# Neural-network predictions for materials that may not exist

With ML-DFT-r2SCAN, we obtain for Ir2Cu2Cr3 (space group P-1) a −Re(ε)/Im(ε) at a wavelength of 633 nm of 0.07.

With ML-DFT-r2SCAN, we obtain for Ca2Ga2Ir2Pd3Rh3 (space group R-3) a −Re(ε)/Im(ε) at a wavelength of 633 nm of 0.31.

With ML-DFT-r2SCAN, we obtain for Sr3AlSi3 (strontium aluminum silicide) (space group C2/m) a −Re(ε)/Im(ε) at a wavelength of 633 nm of 0.02.

With ML-DFT-r2SCAN, we obtain for Ca3Si2Ni8Ir3Pd (space group P4/n) a −Re(ε)/Im(ε) at a wavelength of 633 nm of 0.25.

Calculations on the Ba-Ag-Y compound Ba2Ag7Y (space group P-4m2) with ML-DFT-r2SCAN yield a −Re(ε)/Im(ε) at a wavelength of 633 nm of 0.74.

With ML-DFT-r2SCAN, we obtain for Si3Zr2Pt2 (space group Fdd2) a −Re(ε)/Im(ε) at a wavelength of 633 nm of 0.00.

With ML-DFT-r2SCAN, we obtain for Ca4LaYSiGe (space group Pm) a −Re(ε)/Im(ε) at a wavelength of 633 nm of 0.07.

With ML-DFT-r2SCAN, we obtain for Ca3TaNb3ZnIr2 (space group C2/m) a −Re(ε)/Im(ε) at a wavelength of 633 nm of 0.04.